At the ML-r²SCAN with HSE06 band edges level, LaGa2 on InGaP2(001) (remark: this method failed a lab check) shows an electron barrier of 0.60 eV. At the ML-r²SCAN with HSE06 band edges level, the V5Si3/GaN(10-10) metal-semiconductor junction (remark: this method failed a lab check) shows an electron barrier of 0.82 eV. According to ML-r²SCAN with HSE06 band edges, the Zr3In/GaAs(001) metal-semiconductor junction (remark: this method failed a lab check) has an electron barrier of 0.42 eV. At the ML-r²SCAN with HSE06 band edges level, the YRh/Ga2AsP(110) metal-semiconductor junction (remark: this method failed a lab check) shows an electron barrier of 0.93 eV. At the ML-r²SCAN with HSE06 band edges level, YPt2 on AlP(001) (remark: this method failed a lab check) shows an electron barrier of 0.50 eV. According to ML-r²SCAN with HSE06 band edges, the LaRh2/AlN(000-1) metal-semiconductor junction (remark: this method failed a lab check) has an electron barrier of 2.63 eV. At the ML-r²SCAN with HSE06 band edges level, the MoB/Si(110) metal-semiconductor junction (remark: this method failed a lab check) shows an electron barrier of 0.50 eV. At the ML-r²SCAN with HSE06 band edges level, Er2Pt on ZnO(0001) (remark: this method failed a lab check; 4f levels left out) shows an electron barrier of -0.30 eV. At the ML-r²SCAN with HSE06 band edges level, the V3Pd/Si(111) metal-semiconductor junction (remark: this method failed a lab check) shows an electron barrier of 0.43 eV. At the ML-r²SCAN with HSE06 band edges level, ZrZn2 on F-terminated diamond(001) (remark: this method failed a lab check) shows an electron barrier of 0.54 eV. According to ML-r²SCAN with HSE06 band edges, the Pd/4H-SiC(000-1) metal-semiconductor junction (remark: this method failed a lab check) has an electron barrier of 1.10 eV. According to ML-r²SCAN with HSE06 band edges, the PdGa/GaN(0001) metal-semiconductor junction (remark: this method failed a lab check) has an electron barrier of 1.16 eV. According to ML-r²SCAN with HSE06 band edges, the PdPb2/O-terminated diamond(001) metal-semiconductor junction (remark: this method failed a lab check) has an electron barrier of 2.96 eV. According to ML-r²SCAN with HSE06 band edges, the HfIr3/AlP(001) metal-semiconductor junction (remark: this method failed a lab check) has an electron barrier of 0.61 eV. According to ML-r²SCAN with HSE06 band edges, the HfRh3/H-terminated diamond(111) metal-semiconductor junction (remark: this method failed a lab check) has an electron barrier of 4.44 eV. At the ML-r²SCAN with HSE06 band edges level, the ScPd/H-terminated diamond(001) metal-semiconductor junction (remark: this method failed a lab check) shows an electron barrier of 4.37 eV. According to ML-r²SCAN with HSE06 band edges, the ScCu/InAlP2(001) metal-semiconductor junction (remark: this method failed a lab check) has an electron barrier of 0.80 eV. According to ML-r²SCAN with HSE06 band edges, Y5Si3 on Ge(111) (remark: this method failed a lab check) has an electron barrier of 0.39 eV. At the ML-r²SCAN with HSE06 band edges level, the Ni2Si/GaN(0001) metal-semiconductor junction (remark: this method failed a lab check) shows an electron barrier of 1.08 eV. At the ML-r²SCAN with HSE06 band edges level, the YPt3/InAlAs2(001) metal-semiconductor junction (remark: this method failed a lab check) shows an electron barrier of 0.52 eV. According to ML-r²SCAN with HSE06 band edges, the TaNi2Ga/6H-SiC(000-1) metal-semiconductor junction (remark: this method failed a lab check) has an electron barrier of 1.11 eV. According to ML-r²SCAN with HSE06 band edges, Mg2La on AlGaN2(000-1) (remark: this method failed a lab check) has an electron barrier of 1.68 eV. At the ML-r²SCAN with HSE06 band edges level, the Ti3Au/InAlAs2(001) metal-semiconductor junction (remark: this method failed a lab check) shows an electron barrier of 0.49 eV. At the ML-r²SCAN with HSE06 band edges level, the Mo5Si3/AlN(0001) metal-semiconductor junction (remark: this method failed a lab check) shows an electron barrier of 2.44 eV.